Formula  Functional  Remark  Unrelaxed work of separation [J/m²]
Y$_{3}$Tc/a-ZrO$_{2}$, with 2 interfacial O atoms per nm²  ML-r2SCAN  a learned potential made the glass  4.33
ReAl/a-Al$_{2}$O$_{3}$  ML-r2SCAN  a learned potential made the glass  1.87
MgZn/a-HfSiO$_{4}$  ML-r2SCAN  a learned potential made the glass  1.30
Pt$_{3}$V/a-Al$_{2}$O$_{3}$  ML-r2SCAN  a learned potential made the glass  1.60